An Ag-on-Sc substitution in Y3ScO6 (No. 206) was studied in ML-r²SCAN with HSE06 band edges (remark: further charges may be stable), where its transition level above valence band (0/-1) equals 1.98 eV.

melt-quenched amorphous GeTeS (atomic ratio Ge:Te:S = 21:56:23) was studied in ML-r²SCAN+rVV10 (remark: a learned potential made the glass), where its density equals 4.73 g/cm³.

Within ML-r²SCAN+rVV10, Ir(001)/CaF2(110) (remark: this method failed a lab check) is found to have a work of separation of 0.66 J/m².

Mo with As in solid solution (750 K) was studied in ML-DFT (r2SCAN), where its free energy of segregation to grain boundaries equals -1.20 eV.

a-MoYSi (atomic ratio Mo:Y:Si = 64:13:23) was studied in ML-DFT (r2SCAN) (remark: a learned potential made the glass), where its formation energy equals -0.03 eV/atom.

Within ML-r²SCAN+rVV10, Fm-3m Au(111) on C2/m Y2Si2O7(110) (remark: this method failed a lab check) is found to have a work of separation of 0.71 J/m².

monolayer BiOCl on ZrTe2 was studied in ML-r²SCAN+rVV10, where its unrelaxed work of separation equals 0.21 J/m².

Within ML-RPBE, the Tc3O(100) surface (No. 223) is found to have an adsorption energy of N by RPBE of -1.03 eV.

Within ML-r²SCAN, without spin-orbit coupling, averaged at 300 K, over all directions, BaTeS2O7 (No. 2) is found to have a mean hole mass of 6.8 mₑ.

Within ML-r²SCAN+U+rVV10, SrMnRbBr5 (C2/c) is found to have a formation energy of -1.83 eV/atom.

Within ML-DFT (r2SCAN), ScZr2Pd2 (No. 127) is found to have a bulk modulus of 124 GPa.

Ba3YO4 (No. 221) was studied in ML-DFT (r2SCAN), where its formation energy equals -2.84 eV/atom.